Estimated by a model fitted to DFT

{"formula": "P4/nmm PbBrF(001) on R-3m RbErS2(0001)", "xc": "ML-r2SCAN+rVV10", "ideal work of separation (W_sep) [J/m^2]": 0.2}
{"formula": "hexagonal AlTi4N3(0001) on top of orthorhombic InS(101)", "xc": "ML-r2SCAN+rVV10", "remark": "this method failed a lab check: work of separation", "ideal work of separation (W_sep) [J/m^2]": 3.4}
{"formula": "hexagonal C(0001) on top of monoclinic CuAl(11-2)", "xc": "ML-r2SCAN+rVV10", "ideal work of separation (W_sep) [J/m^2]": 0.5}
{"formula": "hexagonal Zr5Si3(10-11) on top of cubic Au(110)", "xc": "ML-r2SCAN+rVV10", "ideal work of separation (W_sep) [J/m^2]": 3.6}
{"formula": "P6322 Ni3N(0001) on Pm-3m Ba3SnO(111)", "xc": "ML-r2SCAN+rVV10", "ideal work of separation (W_sep) [J/m^2]": 2.7}
{"formula": "tetragonal TaP(101) on top of cubic Cs2TeBr6(111)", "xc": "ML-r2SCAN+rVV10", "remark": "this method failed a lab check: work of separation", "ideal work of separation (W_sep) [J/m^2]": 0.8}
{"formula": "cubic NbIr3(110) on top of orthorhombic Ni2Ge(100)", "xc": "ML-r2SCAN+rVV10", "ideal work of separation (W_sep) [J/m^2]": 4.6}
{"formula": "Pm-3m HoTl(100) on Pm-3m LaPd3(100)", "xc": "ML-r2SCAN+rVV10", "ideal work of separation (W_sep) [J/m^2]": 3.6}